Estimates, from a fitted model

For each compound: ML-estimated photoelectric work function [electron-volts]; ML-estimated Debye temperature [kelvin]; ML-estimated incompressibility [GPa]
Ag3BiS3 is 5.1 134 32.2
BaCuSeCl is 4.7 228 44.7
La9PrSb12Au9 is 3.8 231 78
Dy2BiN2 is 3.7 205 69
BaFMgSe is 3.3 270 49.8
MnHg3C6S6N6Cl2 is 5.2 163 16.3
Ga3Fe4CuO11 is 5.2 556 193
CuSc(PSe3)2 is 5.3 192 32.9
Si6Bi4Rh5 is 4.4 255 122
Lu0.9408Tm0.0192Te is 3.4 171 69
CuAs(PSe3)2 is 5.3 179 27.9
Sr2Ge3 is 3.0 267 48.3
PbBi0.8Sb1.2Ta4 is 4.3 205 97
LiEu2WI3N2 is 3.4 180 38.4
Pt0.01Ga0.99 is 4.2 306 64
TlBi0.2B0.8Te2 is 4.7 126 22.7
Au2GeTe4 is 5.1 149 36.7
Ta3Si is 4.1 283 210
La0.34Sr0.66B6 is 2.6 833 167
LaSe3 is 4.8 216 47.1
V6SiSe5 is 4.4 346 96
Lu2NiS4 is 4.4 260 74
ZrYbGa3 is 3.9 302 88
V3Cu is 4.5 434 173
InSbSe is 4.9 163 23.6
LaB5.33Al0.87 is 2.9 719 159
PbBi1.71Sb0.29Te4 (R-3m) is 5.1 157 38.6
Ni0.95In0.05O is 5.2 574 190
Ti0.04Zr0.96C0.91 is 3.9 697 220
SrNi6 is 3.8 367 123
EuSnS3 is 4.4 252 53
Co(BiSe2)2 is 5.0 164 36.5